Estimates for ideal, clean interfaces

ML-r²SCAN+rVV10 gives a CdF₂(110)/PbTe(110) stack a work of separation W_sep of 0.74 J m⁻².
ML-r²SCAN+rVV10 predicts that a MoP₂(010)/SiO₂(001) [P4₁2₁2] stack (remark: this method failed a lab check: work of separation) has a work of separation W_sep of 1.84 J m⁻².
ML-r²SCAN+rVV10 gives the ReO₃(110)–Tl(0001) interface (remark: this method has passed no lab check, and failed one on pairs that react) a work of separation W_sep of 0.72 J m⁻².
ML-r²SCAN+rVV10 gives Cmcm TiSi2(010) on I4/mmm In(101) a work of separation W_sep of 2.01 J m⁻².